Estimated by a model fitted to DFT

the MnBi(10-10) [P63/mmc]/Sc2Te3(001) [Fddd] interface was studied in ML-estimated r²SCAN+rVV10 (remark: this method failed a lab check: work of separation), where its work of interfacial separation equals 1 J/m². Within ML-estimated r²SCAN+rVV10, the MoP2(021) [Cmc21]/V2GaC(0001) [P63/mmc] interface is found to have a work of interfacial separation of 3.9 J/m².